Machine-learning estimates, not calculations

## P-3m1 TiSe2(0001) on R-3m KHoS2(0001)
estimated r2SCAN+rVV10 results
remark: this method failed a lab check: work of separation
work of separation W_sep: 0.31 J/m²

## P63/mmc NiSb(10-11) on F-43m SiC(100)
estimated r2SCAN+rVV10 results
remark: this method failed a lab check: work of separation
work of separation W_sep: 3.66 J/m²

## Ni3C(10-14)/Ta(100) stack
estimated r2SCAN+rVV10 results
work of separation W_sep: 5.45 J/m²

## I-42d CuInSe2(110) on P63/mmc InSe(0001)
estimated r2SCAN+rVV10 results
work of separation W_sep: 0.18 J/m²

## Ni3N(0001)/VB2(10-11) stack
estimated r2SCAN+rVV10 results
work of separation W_sep: 4.21 J/m²

## NiGe(001)/Cs2P3(001) stack
estimated r2SCAN+rVV10 results
remark: this method failed a lab check: work of separation
work of separation W_sep: 0.39 J/m²

## PaIr3(110)/CaZrO3(001) stack
estimated r2SCAN+rVV10 results
remark: this method failed a lab check: work of separation
work of separation W_sep: 2.4 J/m²

## Mo3Ge(100)/CuAlS2(103) stack
estimated r2SCAN+rVV10 results
remark: this method failed a lab check: work of separation
work of separation W_sep: 2.27 J/m²

## Ni2Si(100)/OsAl2(001) stack
estimated r2SCAN+rVV10 results
remark: this method failed a lab check: work of separation
work of separation W_sep: 4.17 J/m²

## PrMg2(111)/SrMg2Bi2(0001) stack
estimated r2SCAN+rVV10 results
remark: this method failed a lab check: work of separation
work of separation W_sep: 1.3 J/m²

## Fm-3m Fe3Si(110) on Ia-3 La2O3(110)
estimated r2SCAN+rVV10 results
remark: this method failed a lab check: work of separation
work of separation W_sep: 1.46 J/m²

## HoTe(100)/Ti2N(110) stack
estimated r2SCAN+rVV10 results
work of separation W_sep: 2.15 J/m²

## Ni(110)/Ca3AsN(100) stack
estimated r2SCAN+rVV10 results
remark: this method failed a lab check: work of separation
work of separation W_sep: 1.48 J/m²

## P63/mmc Co(0001) on P63/mmc VP(10-10)
estimated r2SCAN+rVV10 results
work of separation W_sep: 3.32 J/m²

## Pt(111)/Sc2O2S(0001) stack
estimated r2SCAN+rVV10 results
remark: this method failed a lab check: work of separation
work of separation W_sep: 0.99 J/m²

## interface between Pt3Sn(111) and LaPO4(001)
estimated r2SCAN+rVV10 results
remark: this method failed a lab check: a work of adhesion's change between two substrates
work of separation W_sep: 0.74 J/m²

## TmIn3(100)/RuAl(110) stack
estimated r2SCAN+rVV10 results
work of separation W_sep: 3 J/m²

## Pm-3m Fe4N(100) on Fm-3m NiSi2(111)
estimated r2SCAN+rVV10 results
work of separation W_sep: 3.7 J/m²

## SrF2(111)/Na3P(0001) stack
estimated r2SCAN+rVV10 results
work of separation W_sep: 0.42 J/m²

## Ni2Si(101)/Ir3Si4(100) stack
estimated r2SCAN+rVV10 results
work of separation W_sep: 3.56 J/m²

## CaSO4(010)/K2PdCl4(001) stack
estimated r2SCAN+rVV10 results
work of separation W_sep: 0.28 J/m²

## RuAl(110) on CaMoO4(001) (scheelite structure)
estimated r2SCAN+rVV10 results
remark: this method failed a lab check: a work of adhesion's change between two substrates
work of separation W_sep: 1.21 J/m²

## MoB(001)/Y4C5(010) stack
estimated r2SCAN+rVV10 results
work of separation W_sep: 3.1 J/m²

## Ti2AlC(0001)/Be(10-10) stack
estimated r2SCAN+rVV10 results
work of separation W_sep: 4.33 J/m²